Surrogate-model predictions for known or invented materials (not simulated directly)

SrLaAgZn (F-43m) was studied in ML-r2SCAN meta-GGA, where its absorptive part of the interband relative permittivity at 0.5 eV equals 70.
rhombohedral La₃Rh₂Pt intermetallic (R-3) was studied in ML-r2SCAN meta-GGA, where its absorption cross section per unit volume of a small sphere in water from 400 to 700 nm equals 14.0 μm²/μm³.
Within ML-r2SCAN meta-GGA, amorphous Ni64Zr23Si13 (remark: a learned potential made the glass) is found to have a CN_avg of 11.9.
Within ML-r2SCAN+rVV10, Pd(111)/rhombohedral MoB2-type MoB₂(01−12) (remark: this method failed a lab check) is found to have an adhesion work (no more than twice the surface energy of the metal) of 3.80 J m⁻².
Cd4H12Pb2SO4 (P21) was studied in ML-r2SCAN+rVV10, where its Young's modulus E equals 28.6 GPa.
hexagonal SbP₂ (P6₂22) was studied in ML-r2SCAN meta-GGA, where its stiffness matrix element C33 equals 50 GPa.
orthorhombic cadmium zinc phosphide (CdZnP₄) (C222₁) was studied in ML-r2SCAN+rVV10, where its splitting of the top two valence bands equals 0.079 eV.
Within ML-r2SCAN+U, orthorhombic dysprosium calcium oxide (DyCaO₃) (Pnma) is found to have a phonon cut-off frequency ν_max of 654 cm-1.
orthorhombic Sr₃GeS₅ (Pnma) was studied in ML-r2SCAN+rVV10, where its ⟨ω_ph⟩ equals 182 cm-1.
Within ML-r2SCAN meta-GGA, monoclinic scandium molybdenum gallium oxide (Sc₂Mo₄Ga₃O₃) (C2/c) is found to have a figure of merit ρλ along the optimal transport axis of 22.4 ×10⁻¹⁶ Ω m².
Ca2LaMg9 (R-3m) was studied in ML-r2SCAN meta-GGA, where its absorptive part of the interband relative permittivity at 0.5 eV equals 109.
Within ML-r2SCAN shifted to the HSE06 gap, orthorhombic Na₂VO₂F₃ (Pnma) is found to have a Δn at 589 nm of 0.208.
Within ML-r2SCAN+SOC, orthorhombic KIr(SO₄)₂ (Fdd2) is found to have a spin-splitting parameter α of the valence band of 0.0967 eV Å.
orthorhombic manganese cobalt fluoride (MnCoF₄) (Cmmm) was studied in ML-r2SCAN shifted to the HSE06 gap, where its η_max of an ideal 0.5 μm thick solar cell (direct transitions only) equals 0.0 %.
Within ML-r2SCAN meta-GGA, orthorhombic DySbO₃ (Pnma) is found to have a v_m of 2.97 km s⁻¹.
Ca3LaTe4 (P21) was studied in ML-r2SCAN meta-GGA, where its zero-point energy correction equals 21.1 meV/atom.